Estimated by a model fitted to DFT

{"compound": "rutile SnO2", "system": "H_i defect as a nearest neighbour of Cd on the Sn sublattice", "method": "estimated HSE06", "remark": "shallow levels aren't counted", "ε(+1/0) − E_V [eV]": 0.51}